Machine-learning estimates, not calculations

## monoclinic HfO2 (P21/c), nearest-neighbor pair of a Fe interstitial and a vacancy on the Hf site
ML-predicted HSE06 results
stabilization energy of the pair in v_Hf(-4) + Fe_i(0) → v_Hf–Fe_i(-4): 1.58 eV

## 4H-SiC, Al_Si-Sb_C pair
ML-predicted HSE06 results
remark: shallow levels aren't counted
ε(+1/0) above the valence band maximum: 0.67 eV

## α-Al2O3 (R-3c), nearest-neighbour pair of Nb at a site normally held by Al and one Mn atom in an interstitial position
estimated HSE06 results
binding energy at E_F = the valence band's top: -2.46 eV

## wurtzite GaN, one Mn atom in place of a host Ga atom paired with S at a site normally held by N at nearest-neighbour distance
ML-HSE06 results
binding energy for Mn_Ga(-1) + S_N(+1) → Mn_Ga–S_N(0): 0.85 eV